Estimated by a model fitted to DFT

crystal & functional & remark & work of separation [J/m²] \\
\hline
Hf(0001)/TiO2-terminated SrTiO3(001) interface & estimated r²SCAN+rVV10 & this method failed a lab check: a work of adhesion's change between two substrates & 2.84 \\
MoSi2(101) on IrSi(101) & estimated r²SCAN+rVV10 & - & 4.61 \\
CsAu(110) on Cu2ZnSiTe4(110) & estimated r²SCAN+rVV10 & - & 0.75 \\
Zr2Ni(110) on BaNbO3(111) & estimated r²SCAN+rVV10 & - & 2.93 \\
YGa2(11-20) on K(110) & estimated r²SCAN+rVV10 & - & 0.95 \\
Ir(001)/Ta-terminated tungsten carbide-structured TaN(10−12) interface & estimated r²SCAN+rVV10 & this method has passed no lab check, and failed one on pairs that react & 6.01 \\
I41/amd TbVO4(110) on Pnnm RuAs2(010) & estimated r²SCAN+rVV10 & - & 0.95 \\
Ni(110) on AlInAs2(112) [zincblende (110)] & estimated r²SCAN+rVV10 & this method failed a lab check: work of separation & 2.96 \\
Mo3Te4(10-11) on ThRh3(111) & estimated r²SCAN+rVV10 & - & 1.9 \\
Fd-3m C(100) on P63mc ZnS(0001)A [4H polytype] & estimated r²SCAN+rVV10 & - & 2.61 \\
CoSi(110) on LiI(110) & estimated r²SCAN+rVV10 & this method failed a lab check: work of separation & 0.46 \\
Tl(0001)/MoO2(010) interface & estimated r²SCAN+rVV10 & this method has passed no lab check, and failed one on pairs that react & 0.66 \\
RuB2(110) on V3S(110) & estimated r²SCAN+rVV10 & - & 3.59 \\
P4/mmm CoPt(100) on F-43m BN(100) & estimated r²SCAN+rVV10 & this method failed a lab check: work of separation & 4.41 \\
Pnma LaAsTe(001) on R-3m KHoS2(10-14) & estimated r²SCAN+rVV10 & - & 0.82 \\
Ga(010)/corundum-structured Al2O3(11−20) interface & estimated r²SCAN+rVV10 & this method failed a lab check: a work of adhesion's change between two substrates & 0.95 \\